Estimated by a model fitted to DFT

With ML-estimated r2SCAN+rVV10, we obtain for a HoS(100)/Ir$_{3}$Ge$_{7}$(100) stack an interfacial work of separation of 1.7 J m-2.
With ML-estimated r2SCAN+rVV10, we obtain for a ScSi(010)/MoN(10$\bar{1}$1) stack an interfacial work of separation of 2.7 J m-2.
Calculations on a DyH$_{2}$(110)/Ca$_{2}$GeO$_{4}$(010) stack with ML-estimated r2SCAN+rVV10 (remark: this method failed a lab check: work of separation) yield an interfacial work of separation of 1.3 J m-2.
Calculations on a NaCl(100)/Bi$_{2}$OS$_{2}$(001) stack with ML-estimated r2SCAN+rVV10 yield an interfacial work of separation of 0.5 J m-2.
With ML-estimated r2SCAN+rVV10, we obtain for a NbIr(100)/LaMg(110) stack an interfacial work of separation of 3.8 J m-2.
Calculations on a Pa(110)/PtAl(110) stack with ML-estimated r2SCAN+rVV10 yield an interfacial work of separation of 4.3 J m-2.
With ML-estimated r2SCAN+rVV10, we obtain for I41md TaAs(001) on P21/m TaS3(10-2) an interfacial work of separation of 2.9 J m-2.
Calculations on a TmTl(111)/KF(100) stack with ML-estimated r2SCAN+rVV10 (remark: this method failed a lab check: work of separation) yield an interfacial work of separation of 0.6 J m-2.
With ML-estimated r2SCAN+rVV10, we obtain for a Mo(111)/Zr$_{2}$InN(0001) stack an interfacial work of separation of 3.9 J m-2.
Calculations on a LaCuOS(001)/NdScO$_{3}$(101) stack with ML-estimated r2SCAN+rVV10 yield an interfacial work of separation of 1.4 J m-2.
Calculations on an YB$_{2}$(10$\bar{1}$0)/NiB(111) stack with ML-estimated r2SCAN+rVV10 yield an interfacial work of separation of 4.4 J m-2.
With ML-estimated r2SCAN+rVV10, we obtain for a TmAu(110)/Cu$_{2}$GeTe$_{3}$(121) stack an interfacial work of separation of 1.8 J m-2.